A fitted model's guesses for known or invented materials.

The (010) surface of K2SrTaO4F (Cmcm) was studied in ML-r²SCAN, where its ionization potential equals 4.4 eV.